# Properties predicted by machine learning for possibly hypothetical materials

Zr16H30Cl4Sr4O2U (P-1) was studied in ML-r2SCAN+rVV10, where its formation energy equals -0.9 eV/atom.
Within ML-r2SCAN meta-GGA, Ir4Ru5La (P4/mmm) is found to have a formation energy of -0.1 eV/atom.